# Neural-network predictions for real and hypothetical materials

ML-r²SCAN+rVV10 with HSE06 band edges run on trigonal SiO2(01-11) deposited on B6As(0001) finished: band offset VBM(film) − VBM(substrate) = -2.84 eV
ML-r²SCAN+rVV10 with HSE06 band edges run on LiF(100) deposited on InSb(110) finished: band offset VBM(film) − VBM(substrate) = -5.11 eV
ML-r²SCAN+rVV10 with HSE06 band edges run on BPO4(100) deposited on SnSe(010) [Cmcm] finished: band offset VBM(film) − VBM(substrate) = -7.21 eV
ML-r²SCAN+rVV10 with HSE06 band edges run on Nb2O5(001) deposited on KLaS2(10-14) finished: band offset VBM(film) − VBM(substrate) = -2.46 eV
ML-r²SCAN+rVV10 with HSE06 band edges run on BaNiF6(10-10) deposited on cubic GeTe(110) finished: band offset VBM(film) − VBM(substrate) = -3.83 eV
ML-r²SCAN+rVV10 with HSE06 band edges run on Ta3N5(110) deposited on NiO(100) finished: band offset VBM(film) − VBM(substrate) = 0.46 eV
ML-r²SCAN+rVV10 with HSE06 band edges run on La2O2Se(0001) deposited on NaScO2(0001) finished: band offset VBM(film) − VBM(substrate) = -0.36 eV
ML-r²SCAN+rVV10 with HSE06 band edges run on Si(100) deposited on HfGeTe4(010) finished: band offset VBM(film) − VBM(substrate) = -0.34 eV
ML-r²SCAN+rVV10 with HSE06 band edges run on Sb2S3(100) deposited on As2Te3(201) finished: band offset VBM(film) − VBM(substrate) = -0.69 eV
ML-r²SCAN+rVV10 with HSE06 band edges run on K3Sb(0001) deposited on ThO2(111) finished: band offset VBM(film) − VBM(substrate) = 4.34 eV
ML-r²SCAN+rVV10 with HSE06 band edges run on HfGeTe4(010) deposited on ZnO(11-20) finished: band offset VBM(film) − VBM(substrate) = 1.86 eV
ML-r²SCAN+rVV10 with HSE06 band edges run on F-43m InSb(110) on P4/nmm PbClF(001) finished: band offset VBM(film) − VBM(substrate) = 3.32 eV
ML-r²SCAN+rVV10 with HSE06 band edges run on Zn2SnO4(001) [spinel (100)] deposited on BP(110) finished: band offset VBM(film) − VBM(substrate) = -2.10 eV
ML-r²SCAN+rVV10 with HSE06 band edges run on hexagonal MoS2(0001) deposited on CuGaS2(101), coincidence cell 2 finished: band offset VBM(film) − VBM(substrate) = -0.07 eV
ML-r²SCAN+rVV10 with HSE06 band edges run on AlInAs2(100) [zincblende (110)] deposited on BaO(100) finished: band offset VBM(film) − VBM(substrate) = 1.39 eV
ML-r²SCAN+rVV10 with HSE06 band edges run on Ba2In2O5(100) deposited on CaAl4O7(100) finished: band offset VBM(film) − VBM(substrate) = 2.18 eV
ML-r²SCAN+rVV10 with HSE06 band edges run on SrGa2Te4(010) deposited on hexagonal MoTe2(0001) finished: band offset VBM(film) − VBM(substrate) = 0.76 eV
ML-r²SCAN+rVV10 with HSE06 band edges run on GaP(110) deposited on Bi2Al4O9(001) finished: band offset VBM(film) − VBM(substrate) = 1.79 eV
ML-r²SCAN+rVV10 with HSE06 band edges run on Li2ZrF6(10-10) deposited on GaAs(110) finished: band offset VBM(film) − VBM(substrate) = -5.99 eV
ML-r²SCAN+rVV10 with HSE06 band edges run on cubic ZnS(110) deposited on As2Se3(010) finished: band offset VBM(film) − VBM(substrate) = -0.66 eV
ML-r²SCAN+rVV10 with HSE06 band edges run on Ba3P4(110) deposited on BaSnO3(110) finished: band offset VBM(film) − VBM(substrate) = 2.87 eV
ML-r²SCAN+rVV10 with HSE06 band edges run on InGaO3(0001) deposited on Cu2SiS3(010) finished: band offset VBM(film) − VBM(substrate) = -2.91 eV
ML-r²SCAN+rVV10 with HSE06 band edges run on CuGaS2(101) deposited on Ge(110) finished: band offset VBM(film) − VBM(substrate) = -1.14 eV
ML-r²SCAN+rVV10 with HSE06 band edges run on MgGeN2(010) deposited on Ba3As2O8(01-15) finished: band offset VBM(film) − VBM(substrate) = 2.02 eV